ZnSe0.9375Te0.0625/GaAs on GaAs(110) by ML-HSE06 + SOC (remark: this method failed a lab check) => valence band offset of the first layer with respect to the second layer -0.8 eV
tetragonal Ca4Sb2O(001)/cubic NaBr(100) interface by ML-r²SCAN+rVV10 with HSE06 band edges => valence band offset of the film with respect to the substrate 3.5 eV
ordered Cd0.4Zn0.6Se0.2S0.8 (#119) by ML-r²SCAN => estimated bandgap energy 1.8 eV
Gd2O (I41/amd), (001) surface by ML-RPBE => RPBE adsorption energy of CH3 0.2 eV
Nb2 O7 Rb4 (#164) by ML-HSE06, on the structure from r²SCAN => ε∞ (HSE06) 2.6
ordered CaHf0.5Ti0.5S3 (#225) by ML-r²SCAN => hole effective mass 0.5 m₀
Ag1 Ga1 Hg2 S4 (#121), point defect Mg_Ga by ML-r²SCAN with HSE06 band edges (remark: further charges may be stable) => acceptor level (0/−) above Ev 0.1 eV
4H SiC(10-10) on P63mc ZnO(10-10) by ML-r²SCAN+rVV10 (remark: this method failed a lab check) => interfacial work of separation 2.7 J/m²
Ba1 Se2 Zn1 (#62), (210) surface plane, from the bulk band edges by ML-r²SCAN+rVV10 => VBM depth below vacuum 4.9 eV
Ag1 Br1 Hg1 S1 (#51) by ML-r²SCAN+rVV10 => me* 0.3 m₀
Fe3W–a-HfO2 interface by ML-r²SCAN (remark: a learned potential made the glass; this method failed a lab check) => eWF 4.1 eV
P2 S1 Sc3 (#164), (10-12) surface plane by ML-r²SCAN+rVV10 => E_surf 0.9 J/m²
copper barium tin sulfide (BaCu2SnS4) (#152), point defect B_Sn by ML-HSE (remark: further charges may be stable) => acceptor level (0/−) above Ev 0.2 eV
Fe1 Mn1 Si2 (#4), (10-2) surface plane by ML-r²SCAN => E_surf 2.0 J/m²
ordered Ba0.875Sr0.125ZnAs (#217) by ML-r²SCAN+rVV10 => bulk modulus 47 GPa
Cl8 Hg1 Na6 (#8) by ML-r²SCAN => modulus of rigidity (G) 10 GPa
amorphous SbSeS (atomic ratio Sb:Se:S = 19:76:5) by ML-r²SCAN (remark: a learned potential made the glass) => static relative permittivity 16
Cs2SrB3HO7 (P2/c), (100) surface by ML-r²SCAN+rVV10 => VBM depth below vacuum 4.6 eV
Cs1 Cu8 Sn4 Te16 Tl7 (#143) by ML-HSE => formation energy -0.3 eV per atom
crystalline Zr3Zn–a-HfO2 interface, interfacial oxygen 4.5 nm⁻² by ML-r²SCAN (remark: a learned potential made the glass; this method failed a lab check) => eWF 3.6 eV
Cu1 Pd2 Sn1 (#225) by ML-r²SCAN => Drude plasma frequency calculated with r2SCAN 7.8 eV
a-SiO2/a-HfO2 interface with Ga–V oxide interlayer (cation ratio 50:50) by ML-r²SCAN (remark: a learned potential made the glass; this method failed a lab check; the HfO2 is largely crystalline) => shift in threshold voltage -0.02 V
Co1 Fe1 O3 (#167) by ML-r²SCAN+U => hole effective mass 2.6 m₀
amorphous W21.3Al3.7P1.6O73.4 by ML-r²SCAN (remark: a learned potential made the glass) => static relative permittivity 9
Ca6Pd2Mg (Immm) by ML-GGA-PBEsol => modulus of rigidity (G) 14 GPa
S4 Sm2 Sn1 (#122), (100) surface plane by ML-r²SCAN (remark: 4f levels left out) => VBM depth below vacuum 4.9 eV
Hf1 V7 (#71), (012) surface plane by ML-r²SCAN => E_surf 2.4 J/m²
hexagonal TaSi2(0001)/orthorhombic RuSb2(010) by ML-r²SCAN+rVV10 with HSE06 band edges (remark: this method failed a lab check) => Schottky barrier to the conduction band -0.1 eV
K1 N2 V1 (#227) by ML-r²SCAN => formation energy -0.9 eV per atom
amorphous Si24.1Ca16.6Sc3.1O29.8N26.4 by ML-r²SCAN+rVV10 (remark: a learned potential made the glass) => gravimetric density 3.0 g cm⁻³
MnCu3Zn4 (P4/mmm), (103) surface by ML-r²SCAN => workfunction 4.5 eV
Ni3Zr glass by ML-r²SCAN (remark: a learned potential made the glass) => formation energy E_f -0.3 eV per atom